Learned estimates of DFT results for real and hypothetical materials (not simulated directly)

hexagonal Zr3FeN3(20-21) surface (space group P6_3/m) was studied in ML-r2SCAN meta-GGA, where its E_vac − E_F equals 3.2 eV.
Within ML-r2SCAN meta-GGA, hexagonal LaNbSi3(10-12) surface (space group P6_3/mmc) is found to have an E_vac − E_F of 3.9 eV.
tetragonal MnNi3Ga2(111) surface (space group P4/mmm) was studied in ML-r2SCAN meta-GGA, where its E_vac − E_F equals 4.5 eV.
Within ML-r2SCAN+rVV10, tetragonal Sc2Pd2Al(310) surface (space group P4/mbm) is found to have an E_vac − E_F of 3.9 eV.